DySc3C2Te2 (No. 156) by ML-HSE06 (remark: 4f levels left out) → predicted band gap 0.00 eV
Ga3AlSe6 (P2/m) by ML-HSE06 → predicted band gap 1.71 eV